Estimates, from a fitted model

For each compound: ML-estimated band gap [eV]; ML-estimated incompressibility [GPa]; ML-estimated thermal conductivity κ [W/(m K)]; ML-estimated dielectric constant; ML-estimated volume per atom [Å³]
InN0.95P0.05 0.86 130 41.8 13 15.70
Lu0.04Tl3B0.96S3 1.81 20 0.53 23 25.2
F2 6.13 4.0 2.33 2.8 15.15
RbCrTe2O6 2.71 43 1.30 12 15.97
Cd4K10Ge4Te17 1.36 17 0.64 10 34.1
Zn3Sb1.6P0.4 0.51 56 1.82 23 22.6
Si0.3Ge0.7As2 1.08 40 3.75 17 22.1
Lu2Cd0.8Hg0.2S4 2.28 77 2.49 13 23.9